Ca$_{2}$O$_{4}$Si (Fd-3m, cubic), antisite Si on the Ca sublattice (Si$_\text{Ca}$) by ML-r2SCAN with HSE06 band edges (remark: further charges may be stable) → (0/-) level relative to the valence band maximum 5.00 eV
B$_{6}$Ba$_{2}$CaO$_{12}$ (R-3, rhombohedral), neutral Ba-site vacancy (V$_\text{Ba}$), Ba-rich chemical potentials by ML-r²SCAN → ΔE$_{f}$ 11.70 eV
Co$_{2}$GeMn$_{7}$O$_{12}$Sr (P-1, triclinic) by ML-r2SCAN+U → heat of formation -1.94 eV atom⁻¹
Hf4RhCu3 (Pmmm) by ML-GGA-PBEsol → ρ(300 K) 49 μΩ-cm
Fe(110) on Mg-ended KMgF3(001) (cubic perovskite structure) by ML-r2SCAN+rVV10 with HSE06 band edges → Schottky barrier Φ$_{n}$ 4.21 eV
2L-GeNBr (SG 59) by ML-r2SCAN+rVV10 (remark: this method failed a lab check) → separation energy per unit area 0.220 J/m²
MoO$_{7}$Sc$_{2}$Ti (Cmcm, orthorhombic) by ML-r²SCAN → static ε$_{r}$ 47.7
Ca$_{2}$La$_{5}$O$_{30}$Sc$_{5}$Si$_{5}$Sr$_{3}$ (P-1, triclinic) by ML-r2SCANh → predicted energy gap 5.69 eV
As$_{9}$CuGa$_{12}$P$_{2}$Te$_{2}$ (Cm, monoclinic) by ML-r2SCAN+rVV10 → heat of formation -0.39 eV atom⁻¹
Be$_{4}$LiP$_{3}$ (P-62c, hexagonal) by ML-r²SCAN → electron effective mass 0.38 m₀
Dy$_{2}$O$_{2}$Te(103)/InSb(110) heterostructure by ML-r2SCAN+rVV10 with HSE06 band edges (remark: 4f levels left out) → valence-band edge of the film above that of the substrate -0.77 eV
MoN$_{32}$Si$_{8}$Sn$_{7}$Zn$_{16}$ (P4$_{2}$nm, tetragonal) by ML-HSE06 → heat of formation -0.36 eV atom⁻¹